# ML estimates for possibly hypothetical materials

## Co-terminated CoSi (111) (FeSi type)–Rh (111) interface
ML-r2SCAN+rVV10 results
remark: this method failed a lab check
work of separation: 4.32 J m-2

## CaWO4 (001) (scheelite type)–Ru (0001) interface
ML-r2SCAN+rVV10 results
remark: this method failed a lab check
work of separation: 0.97 J m-2

## TiSi-terminated Ti5Si3 (10−11) (Mn5Si3 type)–Sb (0001) interface
ML-r2SCAN+rVV10 results
remark: this method failed a lab check
work of separation: 1.64 J m-2

## Pd2Si (11−21) (Fe2P type)–Ni (111) interface
ML-r2SCAN+rVV10 results
remark: this method failed a lab check
work of separation: 3.62 J m-2

## LiF (001) (rock salt type)–K (110) interface
ML-r2SCAN+rVV10 results
remark: this method failed a lab check
work of separation: 0.19 J m-2

## ZrC (001) (rock salt type)–Pt (001) interface
ML-r2SCAN+rVV10 results
remark: this method failed a lab check
work of separation: 3.69 J m-2

## Al(111) on B-ended Mo2B(001) (CuAl2 structure)
ML-r2SCAN+rVV10 results
remark: this method failed a lab check
work of separation: 3.16 J m-2

## CaF2 (110) (fluorite type)–Be (0001) interface
ML-r2SCAN+rVV10 results
remark: this method failed a lab check
work of separation: 0.47 J m-2

## PtSi (111) (MnP type)–CuPd (110) interface
ML-r2SCAN+rVV10 results
remark: this method failed a lab check
work of separation: 3.18 J m-2

## Sn(100) on KCl(110) (rock salt structure)
ML-r2SCAN+rVV10 results
remark: this method failed a lab check
work of separation: 0.26 J m-2

## N-terminated MoN (11−20) (δ-MoN type)–In (101) interface
ML-r2SCAN+rVV10 results
remark: this method failed a lab check
work of separation: 0.84 J m-2

## V-terminated V3Si (111) (A15 type)–NiAl (110) interface
ML-r2SCAN+rVV10 results
remark: this method failed a lab check
work of separation: 3.48 J m-2